Estimated by a model fitted to DFT

We ran ML-predicted r2SCAN+rVV10 on orthorhombic BeSiN2(100) covered by tetragonal NbPd3(112) (remark: this method failed a lab check: work of separation) and found that its W_sep is 3.33 J/m^2.
When antifluorite Ir2P(111) covered by hexagonal YCu5(0001) is calculated with ML-predicted r2SCAN+rVV10, the W_sep is 3.54 J/m^2.
When cubic SnTe(100) covered by cubic Li2AgSb(100) is calculated with ML-predicted r2SCAN+rVV10, the W_sep is 1.01 J/m^2.
When Fm-3m Al(111) on I4/mmm TiGa3(101) is calculated with ML-predicted r2SCAN+rVV10, the W_sep is 2.41 J/m^2.
When Pnma GdAlO3(001) on Fm-3m LiBr(110) is calculated with ML-predicted r2SCAN+rVV10, the W_sep is 1.3 J/m^2.
We ran ML-predicted r2SCAN+rVV10 on sulvanite-type Cu3TaTe4(100) covered by tetragonal KN3(001) and found that its W_sep is 0.41 J/m^2.
When Au(001) on Sb2O3(100) (valentinite structure) is calculated with ML-predicted r2SCAN+rVV10 (remark: this method failed a lab check: a work of adhesion's change between two substrates), the W_sep is 0.62 J/m^2.
When orthorhombic CaCl2(010) covered by half-Heusler LiZnN(110) is calculated with ML-predicted r2SCAN+rVV10, the W_sep is 0.48 J/m^2.
When Im-3m Na(111) on Pbcn W2C(101) is calculated with ML-predicted r2SCAN+rVV10, the W_sep is 1.59 J/m^2.
We ran ML-predicted r2SCAN+rVV10 on β-Mg2Si(110) covered by B2 TiTc(100) (remark: this method failed a lab check: work of separation) and found that its W_sep is 3.39 J/m^2.
When orthorhombic Na2PtO2(010) covered by cubic PtSn2(110) is calculated with ML-predicted r2SCAN+rVV10 (remark: this method failed a lab check: work of separation), the W_sep is 0.97 J/m^2.
When Ca(111) on Nb2C(01−12) (anti-CdI2 structure) is calculated with ML-predicted r2SCAN+rVV10 (remark: this method has passed no lab check, and failed one on pairs that react), the W_sep is 2.04 J/m^2.